However they are worded, all statements below give machine-learned estimates of the named method's results, not calculations or measurements. Some random noise has been added.

According to ML-estimated hybrid DFT (HSE06), the complex binding energy (> 0 is attractive) for neutral pair from neutral constituents for Pd on Ge's site next to interstitial Na in zinc-blende SiGe (F-43m, an ordered alloy) equals 1.40 eV.
If ML-estimated hybrid DFT (HSE06) is used for the (O_i–Ni_Ge) defect complex in diamond-cubic Ge, the resulting binding energy (positive if they attract) (between neutral defects) is 0.3 eV.
Property: complex binding energy for neutral pair from neutral constituents (isolated defects minus complex); system: Pt on Ge's site next to Re on Ge's site in diamond-cubic Ge (Fd-3m); ML-estimated hybrid DFT (HSE06) value: 0.3 eV.
The binding energy (positive if they attract) (between neutral defects) obtained with ML-estimated hybrid DFT (HSE06) for Mg on Si's site next to Sc on Ge's site in zinc-blende SiGe (F-43m, an ordered alloy) is 1.7 eV.
Next is a pair made of a vanadium dopant on a silicon site and an iron dopant on a germanium site in zinc blende SiGe (ordered alloy), where ML-estimated hybrid DFT (HSE06) puts the binding energy (positive if they attract) (between neutral defects) at 2.6 eV.
Within the ML-estimated hybrid DFT (HSE06) approximation, the trap binding energy (last interstitial only, all species neutral, positive if trapped) for diamond cubic elemental silicon (Fd3̄m, No. 227) containing a single Pd interstitial attached to the vacancy-dopant cluster Mg4V takes the value 2.61 eV.
In the ML-estimated hybrid DFT (HSE06) description of a pair made of an Au dopant on a Si site and a H dopant on a Si site in zinc-blende Si0.5Ge0.5 (ordered alloy), the Eb (positive if bound) for neutral pair from neutral constituents is 1.1 eV.
System: the (Co_Si + F_Si) complex in zinc-blende Si0.5Ge0.5 (F-43m, cubic, modeled as an ordered alloy); functional: ML-estimated hybrid DFT (HSE06); binding energy (positive if they attract) (between neutral defects): about 1.27 eV.
The value we adopt for the ML-estimated hybrid DFT (HSE06) Eb (neutral defects, positive if bound) of germanium-site zinc paired with silicon-site manganese in zinc blende Si0.5Ge0.5 (F-43m, #216, modeled as an ordered alloy) is 0.6 eV.
The entry for the Be(Ge)-F(Si) associate in zinc-blende Si0.5Ge0.5 (F-43m, compositionally ordered alloy) records the ML-estimated hybrid DFT (HSE06) binding energy (positive if they attract) (between neutral defects) as 1.7 eV.
Method: ML-estimated hybrid DFT (HSE06); property: total cluster binding energy; structure: the Zn3MgV complex in Ge (remark: all defects neutral); value: 3.5 eV.
The ML-estimated hybrid DFT (HSE06) number for the association energy (energy cost of separating the pair) for neutral pair from neutral constituents of Na on Si's site next to interstitial Fe in zinc-blende SiGe (F-43m, an ordered alloy) is 2.0 eV.
